Machine-learning estimates for known or invented materials (not simulated directly):

C₅H₁₆N₂O₁₁S₂Cr [P1̄] was studied in ML-r2SCAN+rVV10, where its distance to the next valence band equals 0.050 eV.
YTi₃Zn₄Rh [I4mm] was studied in ML-DFT-r2SCAN, where its absorption of a small sphere in water (700 to 1350 nm) equals 4.42 μm²/μm³.